Surrogate-model predictions

formula, theory, remark, result
C40 NbGe2(10-10) grown on monoclinic BiVO4(010), ML-estimated r2SCAN+rVV10, this method failed a lab check: work of separation, ideal work of separation (W_sep) 1.55 J m⁻²
CaCu5-type YCo5(11-21) grown on rhombohedral KNdS2(0001), ML-estimated r2SCAN+rVV10, this method failed a lab check: work of separation, ideal work of separation (W_sep) 0.51 J m⁻²
δ-NbN(100) grown on cubic CsPbCl3(100), ML-estimated r2SCAN+rVV10, this method failed a lab check: work of separation, ideal work of separation (W_sep) 0.65 J m⁻²
interface between AgMg(110) and TaN(11−20) (ε-TaN type), ML-estimated r2SCAN+rVV10, "this method has passed no lab check, and failed one on pairs that react", separation work 1.65 J m⁻²
Fm-3m Al(110) on F-43m AlAs(111)A, ML-estimated r2SCAN+rVV10, this method failed a lab check: work of separation, ideal work of separation (W_sep) 1.26 J m⁻²
CsCl-type LiTl(100) grown on NaCl-type ThGe(100), ML-estimated r2SCAN+rVV10, -, ideal work of separation (W_sep) 1.23 J m⁻²
monoclinic Ba2ZnO3(001) grown on rock-salt LiF(100), ML-estimated r2SCAN+rVV10, -, ideal work of separation (W_sep) 0.53 J m⁻²
tetragonal TiGa3(112) grown on β-Mo2N(100), ML-estimated r2SCAN+rVV10, -, ideal work of separation (W_sep) 2.95 J m⁻²
Fm-3m Ag(111) on R-3m TlSbTe2(0001), ML-estimated r2SCAN+rVV10, this method failed a lab check: work of separation, ideal work of separation (W_sep) 0.6 J m⁻²
ferroelectric orthorhombic ZrO2(110) grown on rhombohedral B(01-12), ML-estimated r2SCAN+rVV10, -, ideal work of separation (W_sep) 3.21 J m⁻²
Nb(110) on W2C(101) (ζ-Fe2N structure), ML-estimated r2SCAN+rVV10, "this method has passed no lab check, and failed one on pairs that react", separation work 4.74 J m⁻²
B2 VTc(110) grown on tetragonal Ti5Te4(100), ML-estimated r2SCAN+rVV10, -, ideal work of separation (W_sep) 1.61 J m⁻²
cubic CoGa(110) grown on orthorhombic Ru4Si3(001), ML-estimated r2SCAN+rVV10, -, ideal work of separation (W_sep) 3.45 J m⁻²
bcc Na(100) grown on cuprite Cu2O(110), ML-estimated r2SCAN+rVV10, this method failed a lab check: work of separation, ideal work of separation (W_sep) 1.38 J m⁻²
half-Heusler LiZnN(110) grown on cubic CdF2(111), ML-estimated r2SCAN+rVV10, -, ideal work of separation (W_sep) 1.27 J m⁻²
tetragonal NbAs(001) grown on cubic SrPd2(100), ML-estimated r2SCAN+rVV10, -, ideal work of separation (W_sep) 2.86 J m⁻²
rhombohedral Y2C(10-14) grown on cubic LuNiSb(110), ML-estimated r2SCAN+rVV10, this method failed a lab check: work of separation, ideal work of separation (W_sep) 1.84 J m⁻²
cubic Ca(100) grown on hexagonal NbAu2(10-10), ML-estimated r2SCAN+rVV10, -, ideal work of separation (W_sep) 2.96 J m⁻²
C15 YRh2(110) grown on β-W(100), ML-estimated r2SCAN+rVV10, -, ideal work of separation (W_sep) 5.09 J m⁻²
cubic TiC(100) grown on orthorhombic ScAlO3(001), ML-estimated r2SCAN+rVV10, this method failed a lab check: work of separation, ideal work of separation (W_sep) 0.95 J m⁻²
cubic LuRh2(100) grown on cubic Lu2Ti2O7(100), ML-estimated r2SCAN+rVV10, this method failed a lab check: work of separation, ideal work of separation (W_sep) 2.69 J m⁻²
cubic LaMg(111) grown on TiSi2(111) (Fddd), ML-estimated r2SCAN+rVV10, -, ideal work of separation (W_sep) 2.69 J m⁻²
α-Pt2Si(100) grown on tetragonal K2UO4(001), ML-estimated r2SCAN+rVV10, this method failed a lab check: work of separation, ideal work of separation (W_sep) 0.52 J m⁻²
D022 NbGa3(101) grown on rock-salt NdSb(100), ML-estimated r2SCAN+rVV10, -, ideal work of separation (W_sep) 1.52 J m⁻²
bcc V(100) grown on CsCl-type TbZn(110), ML-estimated r2SCAN+rVV10, -, ideal work of separation (W_sep) 3.22 J m⁻²
L12 CuAu3(100) grown on cubic InSb(100), ML-estimated r2SCAN+rVV10, this method failed a lab check: work of separation, ideal work of separation (W_sep) 2.03 J m⁻²
Ibam V6Si5(011) on P-421m BaSe3(100), ML-estimated r2SCAN+rVV10, this method failed a lab check: work of separation, ideal work of separation (W_sep) 2.04 J m⁻²
tetragonal BiOI(001) grown on zinc-blende ZnTe(110), ML-estimated r2SCAN+rVV10, -, ideal work of separation (W_sep) 0.15 J m⁻²
α2-Ti3Al(0001) grown on cubic SrTl(110), ML-estimated r2SCAN+rVV10, -, ideal work of separation (W_sep) 2.06 J m⁻²
monoclinic CuAl(11-2) grown on tetragonal Sn(110), ML-estimated r2SCAN+rVV10, -, ideal work of separation (W_sep) 2.04 J m⁻²
P63/mmc Ta2AlC(0001) on Pm-3m NdCd(111), ML-estimated r2SCAN+rVV10, -, ideal work of separation (W_sep) 3.28 J m⁻²
tetragonal CuAlS2(110) grown on TiO2(101) (I4_1/amd), ML-estimated r2SCAN+rVV10, -, ideal work of separation (W_sep) 1.27 J m⁻²